Calculated results with some random noise added

approximate HSE gives the scandium-tantalum pair (Sc$_{\mathrm{Hf}}$–Ta$_{\mathrm{Hf}}$) in m-HfO$_2$ a binding energy of the complex for neutral pair from neutral constituents (positive if bound) of 3.88 eV.
approximate HSE gives the vacancy-vacancy pair (Vac$_{\mathrm{Al}}$–Vac$_{\mathrm{O}}$) in θ-Al$_2$O$_3$ (remark: v_Al(-3) may not be converged) a binding energy of the complex for (Vac$_{\mathrm{Al}}$-Vac$_{\mathrm{O}}$)′′′ formed from Vac$_{\mathrm{Al}}$′′′ + Vac$_{\mathrm{O}}^{×}$ (positive if bound) of -0.17 eV.
approximate HSE gives the zinc-carbon pair (Zn$_{\mathrm{Si}}$–C$_{\mathrm{i}}$) in diamond cubic Si [Fd$\bar{3}$m] (remark: Zn_Si–C_i can rearrange into a lower defect) a binding energy of the complex for (Zn$_{\mathrm{Si}}$-C$_{\mathrm{i}}$)′ formed from Zn$_{\mathrm{Si}}$′ + C$_{\mathrm{i}}^{×}$ (positive if bound) of 1.29 eV.
approximate HSE predicts that the arsenic-tin pair (As$_{\mathrm{Ga}}$–Sn$_{\mathrm{Ga}}$) in ZB GaAs has a (+2/+1) level relative to the valence band maximum of 0.15 eV.
approximate HSE predicts that the sulfur-sulfur pair (S$_{\mathrm{O}}$–S$_{\mathrm{O}}$) in α-quartz SiO$_2$ (remark: S_O(+2) may not be converged; the host may rearrange around S_O(+2)) has a binding energy of the complex for Fermi energy at the valence band edge (positive if bound) of 0.84 eV.